Neural-network predictions for possibly hypothetical materials (not calculations).

We ran ML-DFT-r2SCAN on Ca1 Dy1 Pd2 (Pnma, no. 62) and found that its lowest principal unscreened plasma frequency is 2.88 eV.
We ran ML-DFT-r2SCAN on Ba4 Ru1 Ti2 (C2/m, no. 12) and found that its lowest principal unscreened plasma frequency is 1.34 eV.
When SrSc4Sn10Rh5 (R-3) is calculated with ML-DFT-r2SCAN, the lowest principal unscreened plasma frequency is 1.69 eV.
When Ni3Mo2Ir10 (Cccm) is calculated with ML-DFT-r2SCAN, the lowest principal unscreened plasma frequency is 3.17 eV.
When SrPt2Au2C (I4/mmm) is calculated with ML-DFT-r2SCAN, the lowest principal unscreened plasma frequency is 3.36 eV.
When Ag4 Cu4 Mn10 Pd1 Rh1 (P4/mmm, no. 123) is calculated with ML-DFT-r2SCAN, the lowest principal unscreened plasma frequency is 3.50 eV.
We ran ML-DFT-r2SCAN on Ga5 La6 P1 (Cmmm, no. 65) and found that its lowest principal unscreened plasma frequency is 2.41 eV.
When Mg3Co2Zn (Fd-3m) is calculated with ML-r²SCAN+rVV10, the lowest principal unscreened plasma frequency is 2.22 eV.
We ran ML-DFT-r2SCAN on C2 Ru1 Zr4 (Cmcm, no. 63) and found that its lowest principal unscreened plasma frequency is 2.10 eV.
We ran ML-DFT-r2SCAN on Nb1 Pt8 Ta2 (C2/m, no. 12) and found that its lowest principal unscreened plasma frequency is 2.41 eV.
We ran ML-DFT-r2SCAN on Nb1 Ta2 V3 (P-62m, no. 189) and found that its lowest principal unscreened plasma frequency is 2.53 eV.
When Mn3 Ru1 Ti4 (Pmmm, no. 47) is calculated with ML-DFT-r2SCAN, the lowest principal unscreened plasma frequency is 4.12 eV.
When As1 Au1 Ni1 Pd1 (F-43m, no. 216) is calculated with ML-DFT-r2SCAN, the lowest principal unscreened plasma frequency is 4.92 eV.
We ran ML-DFT-r2SCAN on La2PdZn2 (Amm2) and found that its lowest principal unscreened plasma frequency is 2.94 eV.
We ran ML-DFT-r2SCAN on B2 Fe2 Ni1 (P4/mbm, no. 127) and found that its lowest principal unscreened plasma frequency is 3.94 eV.
We ran ML-DFT-r2SCAN on Hf2 Hg3 N6 Nb1 (C2/m, no. 12) and found that its lowest principal unscreened plasma frequency is 1.70 eV.
When As1 Pd1 Zn2 (Cm, no. 8) is calculated with ML-DFT-r2SCAN, the lowest principal unscreened plasma frequency is 3.32 eV.
When Mn1 N6 Pr2 Ti4 (P4/mmm, no. 123) is calculated with ML-r²SCAN+rVV10, the lowest principal unscreened plasma frequency is 1.82 eV.
We ran ML-DFT-r2SCAN on Hf1 Ru2 Sc4 Zn1 (R-3m, no. 166) and found that its lowest principal unscreened plasma frequency is 3.14 eV.
When As1 Se3 Y4 (I4/mmm, no. 139) is calculated with ML-r²SCAN+rVV10, the lowest principal unscreened plasma frequency is 4.61 eV.
We ran ML-DFT-r2SCAN on Ba2Pd4AlSb3 (P-4m2) and found that its lowest principal unscreened plasma frequency is 2.91 eV.
We ran ML-DFT-r2SCAN on Ni4As3Pd3Pt2 (P-6m2) and found that its lowest principal unscreened plasma frequency is 3.09 eV.
We ran ML-DFT-r2SCAN on B4 Co3 Pd2 Sn2 (Fmmm, no. 69) and found that its lowest principal unscreened plasma frequency is 2.41 eV.
When C1 Ga1 V2 (R-3m, no. 166) is calculated with ML-DFT-r2SCAN, the lowest principal unscreened plasma frequency is 2.43 eV.